Within an ML model of the study of a defect (r²SCAN, against HSE06's band edges), antimony on the oxygen site in Rb2CdO2 in P2/c (remark: further charges may be stable) is found to have a defect formation energy E_f (E_F at midgap, most favorable chemical potentials) of 3.78 eV.

Within ML-r2SCAN, a neutral nickel vacancy in AlIn2Ni3Mo2W in F-43m (μ_Ni at the Ni-rich limit) is found to have a ΔE_f of 1.62 eV.

Within ML-r2SCAN, P and Sc on each other's sites in Sc2AsP in R-3m (charge: 0) is found to have a close anti-site pair energy of 7.71 eV.

Within ML-r²SCAN+rVV10, I41/amd Sn(110) on P42/mnm GeO2(100) (remark: this method failed a lab check) is found to have an interface separation energy of 0.61 J/m².

K2BaHgSb2 in Pmc21 was studied in ML-r²SCAN+rVV10, where its bulk modulus B equals 25.2 GPa.

The (120) surface of FeRh4 in I4/m was studied in ML-r²SCAN+rVV10, where its work function φ equals 4.64 eV.

the ZrPd3–6H-SiC(0001) interface was studied in ML-r2SCAN, where its interface energy E_int equals 1.55 J/m².

Within ML-r²SCAN with HSE06 band edges, O vacancy in RaBe3O4 in P-62c (remark: further charges may be stable) is found to have an ε(+/0) − E_v of 3.63 eV.

Within ML-r²SCAN+rVV10, glassy W3Se7 (remark: a learned potential made the glass) is found to have a Young's modulus E of 37.0 GPa.

glassy germanium-silicon-antimony-selenium (32 at.% Ge, 17 at.% Si, 10 at.% Sb and 41 at.% Se) was studied in ML-r²SCAN+D3 (remark: a learned potential made the glass), where its energy of formation per atom equals -0.09 eV/atom.

NaF2 in Immm was studied in ML-r2SCAN, where its predicted band gap E_g equals 2.21 eV.

glassy silicon-phosphorus-carbon-hydrogen (27 at.% Si, 31 at.% P, 38 at.% C and 4 at.% H, mass density 2.903 g cm⁻³) was studied in ML-r²SCAN+rVV10 (remark: a learned potential made the glass), where its ΔE_form equals 0.11 eV/atom.

Li and Mn on each other's sites in Li5MnO4 in P-1 (charge: 0) was studied in ML-r²SCAN+U, where its close anti-site pair energy equals 1.26 eV.

the (001) Zr2P4O11F6 surface in C2/m was studied in ML-r²SCAN+rVV10, where its E_surf equals 0.12 J/m².

Within ML-r2SCAN, Li2Sr3(O2)4 in C2/c is found to have a r2SCAN-calculated ε_inf of 2.99.

Pt3Te4 on BAs(001) was studied in ML-r2SCAN, where its interface energy E_int equals 0.47 J/m².